Properties predicted by machine learning for known or invented materials

* Ga1 P3 Pt20 Sc3 Y2 in P4/mmm: ML-r2SCAN formation energy from the elements -1.0 eV/atom